Properties predicted by machine learning:

crystal	space group	case	method	remark	result
Ti3GeC	Cmcm	-	ML-DFT (PBEsol)	-	intrinsic resistivity at 300 K 25.9 μΩ cm
orthorhombic FrOH	Cmc21	-	ML-r2SCAN meta-GGA	-	ε(0) 11.2
Bi0.46Zr0.42Ta0.12O1.83 glass	-	-	ML-r²SCAN+rVV10	a learned potential made the glass	Young's modulus 79 GPa
orthorhombic HfCrSe	Immm	interchange of one Hf atom and one Cr atom, charge: 0	ML-r2SCAN meta-GGA	-	formation energy of a pair of neighbouring anti-site defects 1.65 eV
Zn2OTe	P-4m2	-	ML-r²SCAN+D4	-	G-modulus 26.3 GPa
TiCu2Al in contact with AlN(10-10)	-	-	ML-r2SCAN meta-GGA	-	γ_int 2.05 J m⁻²
Sr(001)/MgSiN2(100)	-	-	ML-r²SCAN+rVV10	this method failed a lab check	work of separation W_sep 1.58 J m⁻²
orthorhombic TaWNi	Pmmn	-	ML-r2SCAN meta-GGA	-	formation energy from the elements -0.10 eV/atom
aluminum silicon oxynitride glass (Si/(Al+Si) = 0.49, N/(N+O) = 0.35)	-	-	ML-r2SCAN meta-GGA	a learned potential made the glass	energy of formation (E_form) -2.29 eV/atom
P6/mmm NbB2(10-11) on Pnma CuSbS2(001)	-	-	ML-r²SCAN+rVV10	this method failed a lab check	work of separation W_sep 1.18 J m⁻²
Sn0.72Zr0.15Ga0.13O1.935 glass	-	-	ML-r²SCAN+rVV10	a learned potential made the glass	dens. 6.27 g/cm³
cubic iridium	Fm-3m	isolated Sn solute atom	ML-r2SCAN meta-GGA	-	E_sol relative to the pure solute element 0.57 eV
triclinic Y2Rh4O9	P-1	-	ML-HSE06, on the structure from r²SCAN	-	ion-clamped dielectric constant 6.55
Ca0.44Ge0.42Ti0.14O1.56 glass	-	-	ML-r²SCAN+rVV10	a learned potential made the glass	Young's modulus 74 GPa
HfLa2O5	Pbcn	-	ML-r2SCAN meta-GGA	without LO-TO splitting	highest-frequency Γ mode without LO–TO splitting 716 cm^-1
tetragonal Ti2FePt2CuRu2	P-4m2	-	ML-r2SCAN meta-GGA	-	plasma frequency ω_p 3.32 eV
ZrC(100)/ML Bi2Te3 junction	-	-	ML-r²SCAN+rVV10 with HSE06 band edges	this method failed a lab check	Schottky barrier to the conduction band -0.75 eV
Te0.58Ba0.42O1.58 glass	-	-	ML-r²SCAN+rVV10	a learned potential made the glass	Young's modulus 32.1 GPa
Fe4N(100)/OsP2(101)	-	-	ML-r²SCAN+rVV10 with HSE06 band edges	this method failed a lab check	Schottky barrier to the conduction band 0.68 eV
orthorhombic Sc5Ag4Si6(100) surface	Immm	-	ML-r2SCAN meta-GGA	-	surface energy γ 1.49 J m⁻²
ScB2(10-11)/K2O(111)	-	-	ML-r²SCAN+rVV10 with HSE06 band edges	this method failed a lab check	Schottky barrier to the conduction band 2.36 eV
tetragonal Ca2Sn2AsSb	P4mm	-	ML-r²SCAN+rVV10	-	predicted energy gap 0.00 eV
Ga0.3Si0.26Sn0.23P0.21O1.955 glass	-	-	ML-r²SCAN+rVV10	a learned potential made the glass	formation energy relative to the pure elements -2.26 eV/atom
orthorhombic distrontium copper trioxide	Immm	-	ML-PBEsol+U	without LO-TO splitting	highest-frequency Γ mode without LO–TO splitting 517 cm^-1
orthorhombic calcium dichloride(111) surface	Pca21	-	ML-r²SCAN+rVV10	-	surface energy γ 0.42 J m⁻²
orthorhombic Ti4PdCu(100) surface	Cmmm	-	ML-r2SCAN meta-GGA	-	E_ads(H) from r2SCAN -1.16 eV
tetragonal Ni5GaBi(001) surface	I4/mmm	-	ML-r2SCAN meta-GGA	-	*OH adsorption energy ΔE from r2SCAN 0.82 eV
triclinic Cu2Ca3O5(100) surface	P-1	-	ML-r²SCAN+U	-	ionisation energy 3.81 eV
tetragonal Ge9Se16F4	I-4	-	ML-HSE06 hybrid DFT	-	predicted energy gap 2.59 eV
monoclinic Ge2SeO3	Cm	P_Ge	ML-r²SCAN+rVV10 with HSE06 band edges	further charges may be stable	acceptor level (−/0) above E_v 2.94 eV
zinc-blende BN(110) deposited on LaRhO3(100), coincidence cell 3	-	-	ML-r²SCAN+rVV10 with HSE06 band edges	-	hole barrier from BN into LaRhO3 -0.41 eV
orthorhombic Ba2BiGaO5(141) surface	Imma	-	an ML model of the study of adsorption in HSE06 (starting from r²SCAN's structures)	-	E_ad of H using HSE06 -0.42 eV